ML estimates (not calculations).

We ran ML-DFT (r2SCAN) on Ba6 Ca9 Mg2 O20 Sr3 [Immm] (remark: without LO-TO splitting) and found that its top zone-centre optical mode is 591 cm^-1.
We ran ML-DFT (r2SCAN) on Ac2 Cs3 O6 Y1 [C2/m] and found that its electron effective mass is 0.5 mₑ.
When paired Pd-on-C and C-on-Pd antisites in C1 Ni1 Pd1 Sc2 [P4/mmm] (charge: 0) is calculated with ML-DFT (r2SCAN), the ΔE for site exchange of a nearby atom pair is 2.2 eV.
When B18 N4 S21 [R32] is calculated with ML-r2SCAN, quasi-harmonic to first order, the α<sub>V</sub>/3 at 300 K (r2SCAN) is 7 ×10⁻⁶ K⁻¹.
When Zn<sub>x</sub>Mg<sub>1−x</sub>Te (x = 0.8125)/Zn<sub>0.5625</sub>Mg<sub>0.4375</sub>Se<sub>0.8125</sub>Te<sub>0.1875</sub> on GaSb(110) is calculated with ML-HSE06 + SOC (remark: this method failed a lab check), the valence band discontinuity ΔE<sub>v</sub> (positive if higher in the first layer) is 0.7 eV.
When Ca5 Ni3 O8 [R-3m] (at 300 K) is calculated with ML-r2SCAN+U, the isotope-pure lattice thermal conductivity (LTC) is 8 W/(m K).
We ran ML-DFT (r2SCAN) on a-SiO<sub>2</sub>/(P,Al)O<sub>x</sub>/a-HfO<sub>2</sub> (P:Al = 75:25 in the interlayer) (remark: a learned potential made the glass; this method failed a lab check; the HfO2 is largely crystalline) and found that its Vth change is -0.28 V.
We ran ML-r2SCAN with HSE06 band edges on Hf<sub>5</sub>Sn<sub>3</sub> on top of Ge (110) (remark: this method failed a lab check) and found that its φ<sub>Bn</sub> is 0.5 eV.